A fitted model's guesses for known or invented materials:

We ran ML-HSE06+SOC on the interface of InAs₀.₁₂₅P₀.₈₇₅ with In₀.₆₈₇₅Ga₀.₃₁₂₅P, (001) orientation, at the in-plane lattice constant of InP (remark: this method failed a lab check) and found that its VBO (InAs₀.₁₂₅P₀.₈₇₅ − In₀.₆₈₇₅Ga₀.₃₁₂₅P) is -0.04 eV.